# A fitted model's guesses for possibly hypothetical materials (not simulated directly)

We ran ML-r²SCAN+rVV10 on amorphous Hf46Ti22Si19Y13 oxide (remark: a learned potential made the glass) and found that its modulus of elasticity in tension is 120 GPa.

We ran ML-r2SCAN on the a-SiO2/a-HfO2 heterostructure with a ternary oxide interlayer of 50 cation% Mo and 50 cation% Ra (remark: a learned potential made the glass; this method failed a lab check; the HfO2 is largely crystalline) and found that its V_th shift is -0.85 V.

We ran ML-r2SCAN on the (111) surface of Sn6ZnPt3 (I4/mmm, No. 139) and found that its surface energy σ is 0.5 J m-2.

When substitutional arsenic on the silicon site in ordered Sn0.125Si0.875Te (R3m, No. 160) is calculated with ML-r²SCAN+rVV10 with HSE06 band edges (remark: further charges may be stable), the (+/0) thermodynamic transition level above the valence band edge is 0.3 eV.

We ran ML-r²SCAN+rVV10 with HSE06 band edges on an Ir(001)/Ca-terminated CaSnO3(010) stack and found that its Φ_Bn is 0.9 eV.

When GaSb/In0.25Al0.75Sb on AlSb(110) is calculated with ML-HSE06+SOC (remark: this method failed a lab check), the barrier height for electrons going from the first layer to the second layer is 0.6 eV.

When AlScZn2O5 (P63/mmc, No. 194) is calculated with ML-r2SCAN (remark: without LO-TO splitting), the ω_max(Γ) is 765 cm-1.

We ran ML-RPBE on the (2-10) surface of Rh4PrAs4 (P-1, No. 2) and found that its E_ads(H) from RPBE is -0.1 eV.

When ML ZrS2 supported on Ta2Se is calculated with ML-r²SCAN+rVV10 with HSE06 band edges (remark: this method failed a lab check), the Φ_Bn is 0.3 eV.

When AlW(NbO4)3 (R3c) is calculated with ML-HSE06, the high-frequency dielectric constant is 3.9.

When a dilute Ba impurity in Zn (R-3m, No. 166) is calculated with ML-r²SCAN+rVV10, the solution energy referenced to the solute's elemental chemical potential is 2.1 eV.

We ran ML-r²SCAN+rVV10 with HSE06 band edges on Ba3SnO(110)/MgAl2Se4(0001) (remark: this method failed a lab check) and found that its Φ_Bn is 0.0 eV.